Estimated by a model fitted to DFT

| formula | theory | work of separation per unit area [J/m^2] |
|---|---|---|
| TaNi₂(001) deposited on vanadium aluminum carbide (10-10) | estimated r2SCAN+rVV10 | 2.75 |